Calculated results with some random noise added

[approximate HSE06] polar orthorhombic HfO2, Ni interstitial in charge state +2, unpaired electrons: 2: migration barrier (along [0 0 1]) = 2.72 eV